Estimated by a model fitted to DFT

According to estimated r2SCAN+rVV10, KAuO₂(010) grown on BaO₂(001) has a work of separation of 0.24 J/m². According to estimated r2SCAN+rVV10, I4/mcm Zr2Ni(211) on Pnma IrGe(101) has a work of separation of 4.2 J/m². At the estimated r2SCAN+rVV10 level, YOF(01-12) grown on ε-GaSe(0001) shows a work of separation of 0.42 J/m². At the estimated r2SCAN+rVV10 level, Fe(110) grown on ZrSiSe(001) shows a work of separation of 1.55 J/m². According to estimated r2SCAN+rVV10, I4/mmm Ba2PbO4(001) on Fddd Ag2SO4(001) has a work of separation of 0.82 J/m². At the estimated r2SCAN+rVV10 level, P4/mmm CuAu(001) on P6/mmm SrAg5(0001) shows a work of separation of 2.61 J/m². At the estimated r2SCAN+rVV10 level, Ti₅Se₄(110) grown on Ge(111) (remark: this method failed a lab check: work of separation) shows a work of separation of 1.07 J/m². At the estimated r2SCAN+rVV10 level, Fm-3m ThSe(100) on P6/mmm YSi2(10-10) shows a work of separation of 1.42 J/m². According to estimated r2SCAN+rVV10, Mg₂NF(101) grown on AgAlSe₂(110) has a work of separation of 1.4 J/m². At the estimated r2SCAN+rVV10 level, Ru(10-10) grown on Dy₂O₂Te(101) (remark: this method failed a lab check: work of separation) shows a work of separation of 1.81 J/m². According to estimated r2SCAN+rVV10, ZrB₂(10-11) grown on Hf(0001) has a work of separation of 4.33 J/m². According to estimated r2SCAN+rVV10, Ru₇B₃(0001) grown on ZrS₂(0001) (remark: this method failed a lab check: work of separation) has a work of separation of 2.12 J/m².